However they are worded, all statements below give machine-learned estimates of the named method's results, not calculations or measurements. Some random noise has been added.

The ML-r2SCAN prediction for the segregation energy of an interstitial Li atom at the interface that Ge(001) forms with Mo3Si (remark: an idealized interface) is -0.77 eV.
Next is a defect pair in SiGe, ordered as zinc blende (the real alloy is random) with substitutional Nb on the Ge site next to a single vanadium atom replacing Si (remark: all defects neutral), where ML-HSE06 puts the pairwise binding energy at about 1.5 eV.
If you need the incremental binding energy (separate cluster and interstitial minus the combined complex, all neutral) for the complex formed when the N_i defect joins the vacancy-dopant cluster S3V in germanium, ML-HSE06 gives 1.9 eV.
According to ML-HSE06, the neutral-state binding energy for the first-neighbour pair formed by a vacancy on the Si sublattice and Re at a site normally held by Si in α-quartz SiO2 equals about 4.1 eV.
Next is Al at a site normally held by Si in the interfacial region of Au/Si(111) (remark: an idealized interface), where ML-r2SCAN puts the segregation energy (minimum dopant energy over interface sites minus its energy within the semiconductor) at about -2.09 eV.
Applied to a substitutional N atom at the plane of contact between Zr5Te4 (relaxed from COD 8101423) and Si(110) (remark: an idealized interface), ML-r2SCAN gives the interfacial dopant segregation energy as -3.1 eV.
In this work, the pair stabilization energy (energy saved by combining two neutral defects into a neutral complex) for the nearest-neighbour configuration of Mg substituting for In and the Mn interstitial in In0.5Ga0.5As, with In and Ga in alternate (001) planes (the real alloy is mostly random) at the ML-HSE06 level is about 1.60 eV.
This section concerns the Nb_Ge substitutional defect with Nb substituting for Ge as its nearest neighbour in GeO2 (P3121), whose neutral complex binding energy in ML-HSE06 is 0.4 eV.
Note on a complex of the Mo-on-Ge substitution and a single Co interstitial at nearest-neighbour separation in germanium: pair binding energy (energy of the isolated neutral defects minus that of the neutral pair) with ML-HSE06 is 1.4 eV.
